Output of a DFT surrogate for materials that may not exist

[ML-r²SCAN+rVV10] Cd2CaSe3 (Cc), (010) surface, from the bulk band edges: ionization potential = 6.0 eV